Estimates, from a fitted model

Table 1. Selected properties of PuGeSe₄. ML-estimated atomic volume: 26.3 Å³
Table 1. Selected properties of UFeTe₀.₃N₂.₇. ML-estimated atomic volume: 13.15 Å³